| crystal | space group | theory | work function [eV] |
|---|---|---|---|
| (10-11) AlOsRu6Mg6 surface | No. 166 | ML-r2SCAN meta-GGA | 3.7 |